These calculated values have been blurred a little, so none is exact

## baddeleyite-type hafnium oxide, pair made of a La substitutional on Hf and a Si substitutional on Hf
approximate DFT-HSE06 results
charge-state transition level (0/−) referenced to the VBM: 0.91 eV